ML estimates:

[ML-r2SCAN+rVV10] orthorhombic SrRhAuS3 (space group No. 63): estimated gap slope with log volume = 0.8 eV